This document contains no calculations or measurements, only machine-learned estimates of what each named method would give. Some random noise has been added.

Using ML-HSE06, we find that the binding energy (positive if they attract) (between neutral defects) for an interstitial Ni atom neighboring Si-site Hf in zinc-blende Si0.5Ge0.5 (F-43m, cubic, an ordered alloy) is 0.5 eV.
For Nb on Ga's site next to interstitial Ta in CuAu-I ordered InGaAs2 (P-4m2, an ordered alloy), ML-HSE06 gives the binding energy of the complex (neutral pair from neutral constituents, positive if bound) as 1.6 eV.
The ML-r²SCAN data give the best-site segregation energy for the Cu_i defect sitting between the Y film and the Si(111) surface (remark: an idealized interface) as -2.8 eV.
For reference, the ML-r²SCAN dopant segregation energy (positive if the dopant prefers the semiconductor interior to every interface site) for the selenium-on-Si substitution at the boundary between Si(111) and a film of IrO2 (remark: an idealized interface) is -3.0 eV.
At the ML-r2SCAN+rVV10 level, the impurity-modified work of separation for the Ni(111)/Y2SiO5(-111) stack with 2.6 chromium atoms per square nanometre between the layers (remark: this method failed a lab check: a work of adhesion's change between two substrates) is 1.98 J m⁻².
Applied to an interface holding 4.5 atoms of oxygen per square nanometre between Pd(111) and WO3(010) (remark: not checked against measurements), ML-r²SCAN gives the relaxed work of separation (cost per unit area of detaching the film, with the impurity on the more favourable face) as 0.2 J m⁻².
The interstitial binding energy (relative to the existing neutral cluster and a distant neutral interstitial, positive if bound) that ML-HSE06 assigns to the Al3V cluster in diamond-cubic germanium with the Li_i defect attached is 1.18 eV.
[ML-r²SCAN] The interfacial work of separation (both surfaces relaxed, impurity retained by the one that binds it more strongly) for an interface holding sulfur at 7.8 atoms per nm² between Sn(100) and V-ended V2AlC(0001) (remark: not checked against measurements) is 0.2 J m⁻².
For the Co-B pair (Co$_{Si}$–B$_{Si}$) in elemental silicon (Si), we find the ML-HSE06 binding energy (positive if they attract) (between neutral defects) to be 0.3 eV.
When Sb on O's site next to interstitial Ag in rutile SnO2 (P42/mnm) is treated with ML-HSE06, the E_bind (neutral pair from neutral constituents, > 0 is attractive) is about 1.01 eV.
Question: For a vacancy with two Ga and two B on neighbouring lattice sites in diamond cubic Si (Fd-3m) (remark: all defects neutral), what is the total vacancy-dopant binding energy in ML-HSE06? Answer: 3.90 eV.
The ML-r2SCAN+rVV10 result for the relaxed film-substrate work of separation of NiAl(110) in contact with YF3(010) across an interface containing carbon at an areal density of 7.2 nm^-2 (remark: this method failed a lab check: a work of adhesion's change between two substrates) is 0.6 J m⁻².
The value we adopt for the ML-r2SCAN+rVV10 work of separation of Cd(0001) bonded to CoSi(110) with an amount of titanium equivalent to 0.45 ML in between (remark: this method has passed no lab check, and failed one on pairs that react) is 2.0 J m⁻².
Here the dopant segregation energy (positive if the dopant prefers the semiconductor interior to every interface site) for substitutional gallium at an interface site in the Y (hcp)/SiGe(100) stack (remark: an idealized interface) is given by ML-r²SCAN as -1.16 eV.
